## amorphous Si56Y36Ir8 oxide
ML-r2SCAN+rVV10 results
remark: a learned potential made the glass
formation energy: -3.21 eV/atom